Machine-learning estimates, not calculations

## Ir3Si(001) (I4/mcm) on a TiIr3(100) (Pm-3m) substrate
surrogate r2SCAN+rVV10 results
work of separation: 7.18 J m-2

## Fm-3m Co2MnSn(111) on P42/mmc PtS(101)
surrogate r2SCAN+rVV10 results
remark: this method failed a lab check: work of separation
work of separation: 2.64 J m-2